Estimated by a model fitted to DFT

{"compound": "monoclinic HfO2", "space_group": "P21/c", "system": "Ta on Hf's site next to interstitial vanadium (V, which isn't a vacancy)", "method": "surrogate HSE", "remark": "shallow levels aren't counted", "transition level above valence band (+1/0) [eV]": 4.23}